# Estimates from a network trained on simulations for known or invented materials

ML-r²SCAN with HSE06's shift predicts that melt-quenched amorphous Si<sub>20.5</sub>Mg<sub>8.2</sub>W<sub>5.5</sub>O<sub>65.8</sub> (remark: a learned potential made the glass; this method failed a lab check) has a predicted Tauc gap of 4.7 eV.
ML-r²SCAN with HSE06's shift predicts that amorphous Sb18Ge16Se66 (remark: a learned potential made the glass; this method failed a lab check) has a predicted Tauc gap of 1.6 eV.